Formula & Space group & System & Theory & Remark & Result \\
\hline
(11-2) PbNi(SO$_4$)$_2$ surface & C2/m & - & ML-r²SCAN+U & - & ionisation energy 7.66 eV \\
amorphous Lu50Hf50 oxide & - & - & ML-DFT (r2SCAN) & a learned potential made the glass & dielectric constant κ (static) 17.0 \\
SrH$_2$SiP$_4$O$_{14}$ & P-1 & - & ML-DFT (r2SCAN) & - & effective mass of holes 8.3 m0 \\
K$_4$Zn$_7$Ge$_6$P$_{10}$ & R3c & temperature: 300 & ML-DFT (r2SCAN) & - & average LTC at 300 K excluding isotope scattering, from r2SCAN Boltzmann transport calculations 1.37 W m⁻¹ K⁻¹ \\
KCaYF$_6$ & Cmcm & - & ML-DFT (r2SCAN) & - & bulk modulus B$_0$ 63 GPa \\
cubic CaSe (100) on top of tetragonal CuBSe$_2$ (110) & - & - & ML-r²SCAN+rVV10 with HSE06 band edges & - & E$_v$(CaSe) - E$_v$(CuBSe$_2$) -0.06 eV \\
In0.75Al0.125Ga0.125P/ZnO on Ge(001) & - & - & ML-HSE06+SOC & this method failed a lab check & E$_c$(ZnO) - E$_c$(In$_{0.75}$Al$_{0.125}$Ga$_{0.125}$P) -0.33 eV \\
tetragonal FePt (100) on a monoclinic AlNbO$_4$ (001) substrate & - & - & ML-r²SCAN+rVV10 & this method failed a lab check & work of separation 1.21 J/m^2 \\
Ge5Te4S & I4/mmm & (112) surface & ML-r²SCAN+rVV10 & - & surface energy σ 0.34 J/m^2 \\
Ba6Cd3In6Sn5P20 & P-1 & P vacancy & ML-DD-RSH-CAM & further charges may be stable & (1+/0) defect level above the top of the valence band 0.74 eV \\
Cu4Zn2Ge & Cmmm & neutral Zn vacancy, Zn-rich & ML-DFT (r2SCAN) & - & defect formation energy 0.70 eV \\
GaCr3Se6 & P3m1 & - & ML-r²SCAN+rVV10, from the Fermi surface & - & mean plasma energy ħω_p 0.46 eV \\
Au$_2$Cu & Pnma & neutral Cu vacancy, Cu-rich & ML-DFT (r2SCAN) & - & defect formation energy 0.48 eV \\
Sc$_4$GePbC$_8$N$_{12}$ & P4$_2$/mnm & - & ML-DFT (r2SCAN) & - & effective mass of holes 1.72 m0 \\
AcLuP$_2$O$_6$ & Pnma & - & ML-r²SCAN+U, with HSE06's ε∞ & - & ε$_s$ 11.4 \\
amorphous 64HfO$_2$–24BaO–12TiO$_2$ (mol%) & - & - & ML-r²SCAN with HSE06's shift & a learned potential made the glass; this method failed a lab check & estimated optical band gap (Tauc) 4.65 eV \\
Cu (001) on a HfGeO$_4$ (112) substrate & - & - & ML-r²SCAN+rVV10 with HSE06 band edges & - & n-type Schottky barrier 2.85 eV \\
Mn$_2$Pt$_9$Ga & P4/mmm & - & ML-DFT (PBEsol) & - & bulk modulus B$_0$ 246 GPa \\
C$_{10}$H$_5$ClF$_6$O$_3$S & P-1 & - & ML-r²SCAN+rVV10 & - & CBM effective mass 6.6 m0 \\
RbMgBe$_3$F$_9$ & P-6c2 & K substituting for F, at the chemical potential limit most favorable to the defect & ML-r²SCAN with HSE06 band edges & further charges may be stable & formation energy ΔE$_f$ with the Fermi level at the center of the bandgap 0.60 eV \\
Ca3AcAl3O9 & P21/m & - & ML-DFT (r2SCAN) & without LO-TO splitting & highest optical phonon frequency at Γ 876 1/cm \\
(010) Hf$_3$PdPt$_2$S$_{12}$ surface & C2 & - & ML-DFT (r2SCAN) & - & ionisation energy 6.10 eV \\
RuMo$_2$S$_4$ & P-1 & Sb substituting for S & ML-r²SCAN with HSE06 band edges & further charges may be stable & (0/1-) defect level above the top of the valence band 0.35 eV \\
CuZn (110) on a rutile-type GeO$_2$ (101) substrate & - & - & ML-r²SCAN+rVV10 & this method failed a lab check & work of separation 1.39 J/m^2 \\
tetragonal AgAuF$_4$ (100) on a C15 PrMg$_2$ (100) substrate & - & - & ML-r²SCAN+rVV10 & this method failed a lab check & work of separation 5.17 J/m^2 \\
Hf$_2$TiGeO$_8$ & I-42m & - & ML-hybrid DFT (HSE06) & - & estimated energy gap 4.73 eV \\
(010) Ba$_3$Te$_2$Se surface & Cc & from the bulk band edges & ML-r²SCAN+rVV10 & - & ionisation energy 4.62 eV \\
amorphous 74.9SiO$_2$–22.6MgO–2.6Y$_2$O$_3$ (mol%) & - & - & ML-DFT (r2SCAN) & a learned potential made the glass & form. energy -2.95 eV per atom \\
CaNi$_2$F$_6$ & R3m & for T = 300 K & ML-r²SCAN+U & - & isotopically pure lattice thermal conductivity 4.2 W m⁻¹ K⁻¹ \\
GaSb (001) covered by Hf$_2$Ga & - & - & ML-DFT (r2SCAN) & - & specific interface energy γ$_i$ 0.57 J/m^2 \\
Co3Ti4Ta3O20 & P2/c & - & ML-r²SCANh & without LO-TO splitting & highest optical phonon frequency at Γ 890 1/cm \\
Cu$_2$HfO$_5$ & Imm2 & paired Hf-on-Cu and Cu-on-Hf antisites, charge: 0 & ML-DFT (r2SCAN) & - & antisite pair formation energy (nearby sites) 1.37 eV \\